Output of a DFT surrogate for known or invented materials:

Compound	Space group	Case	Theory	Surface energy γ [J m-2]
Cr₄Pd	P6̄m2	(303̄1) face	ML-r2SCAN meta-GGA	2.0